Machine-learning estimates, not calculations

Q: What does ML-r2SCAN give for Ni migration by the interstitial mechanism in Ge (Fd-3m) (diamond-cubic, charge +1)?
A: The rate-limiting migration barrier is 0.16 eV.

Q: What does ML-estimated HSE06 give for Mg at a Si site beside C in place of one Hf atom in hafnon, HfSiO4?
A: The binding energy (positive if they attract) (C_Hf(+1) + Mg_Si(0) → C_Hf–Mg_Si(+1)) is 2.2 eV.

Q: What does surrogate HSE06 give for B on Al's site next to Sr on Al's site in corundum (Al2O3)?
A: The energy lowering upon pairing, B_Al(+1) + Sr_Al(+1) → B_Al–Sr_Al(+2) is 1.02 eV.

Q: What does ML-predicted HSE06 give for F on O's site next to interstitial C in HfO2 (Pca21)?
A: The charge-conserving binding energy for F_O(+1) + C_i(-2) → F_O–C_i(-1) is 0.81 eV.

Task: estimate the ML-HSE06 result for Sn on W's site next to interstitial H in 2H-WSe2 (P63/mmc) (remark: shallow levels aren't counted).
Answer: transition level above valence band (0/-1) 0.19 eV

Task: estimate the ML-estimated r2SCAN result for P_Al bound to a nearest-neighbour Al vacancy in charge state -3 in AlN (wurtzite).
Answer: rate-limiting migration barrier 3.02 eV

Task: estimate the ML-HSE06 result for Nb on Sn's site next to interstitial Cr in rutile SnO2 (remark: shallow levels aren't counted).
Answer: transition level above valence band (+4/+3) 1.06 eV

Task: estimate the surrogate HSE06 result for a Mo atom occupying a Ga site next to Si on the Ga site in monoclinic Ga2O3.
Answer: binding energy in the neutral charge state 0 eV

Q: What does ML-predicted HSE06 give for As on O's site next to interstitial Cu in quartz (SiO2) (P3221)?
A: The binding energy for E_F pinned at the valence band's top is -1.67 eV.

Task: estimate the estimated HSE06 result for an interstitial F atom with Hf occupying one Al site as its nearest neighbour in zinc-blende AlAs (F-43m).
Answer: binding energy in the neutral charge state 2.46 eV

Task: estimate the estimated HSE06 result for a complex of substitutional titanium on the zirconium sublattice and interstitial nickel in m-ZrO2 (remark: shallow levels aren't counted).
Answer: transition level above valence band (0/-1) 3.73 eV

Task: estimate the ML-estimated HSE06 result for P migration by the interstitial mechanism in CdTe (F-43m) (zinc-blende, charge +1).
Answer: migration barrier 0.65 eV